PdGeS3 [C2/m], N on Ge's site by ML-DD-RSH-CAM (remark: further charges may be stable) => (0/-1) charge transition level below the CBM 1.03 eV